{"compound": "melt-quenched amorphous Te₃₈In₃₄Sb₂₈", "method": "ML-r2SCAN+rVV10", "remark": "a learned potential made the glass", "density [g/cm³]": 6.1}